crystal	functional	remark	barrier height for holes going from Hg₀.₆₈₇₅Mg₀.₃₁₂₅Te to Hg₀.₅Mg₀.₅Te [eV]
Mg₀.₃₁₂₅Hg₀.₆₈₇₅Te/Mg₀.₅Hg₀.₅Te heterojunction on GaSb(001)	ML-HSE06+SOC	this method failed a lab check	0.22